1. Sc5Co5Si6Hg4 (space group #63): ML-r²SCAN shear modulus 51 GPa
2. Sr4Ca2Mg3Zr2TiAu2 (space group #123): ML-r²SCAN shear modulus 17.9 GPa
3. ScBiTe3 (space group #163): ML-r²SCAN+rVV10 shear modulus 17.9 GPa
4. Hf6C2N5 (space group #12): ML-r²SCAN shear modulus 173 GPa
5. CuAuSe2 (space group #12): ML-r²SCAN+rVV10 shear modulus 15.4 GPa
6. SrHfZr2N4 (space group #160): ML-r²SCAN shear modulus 143 GPa
7. BaSrCaBeF8 (space group #62): ML-r²SCAN shear modulus 29.1 GPa
8. Rb2Ga3Se4S5 (space group #58): ML-r²SCAN+rVV10 shear modulus 10.5 GPa